{"formula": "orthorhombic Ca-Zn-In-Ir compound CaZn20In7Ir7", "sg": "Cmc2_1, #36", "case": "(100) facet", "xc": "ML-RPBE", "energy of hydrogen adsorption with the revised Perdew–Burke–Ernzerhof (RPBE) functional [eV]": -0.3}
{"formula": "trigonal Ta-Mn-In compound Ta2Mn3In", "sg": "P-3m1, #164", "case": "(11-20) facet", "xc": "ML-RPBE", "energy of hydrogen adsorption with the revised Perdew–Burke–Ernzerhof (RPBE) functional [eV]": -0.7}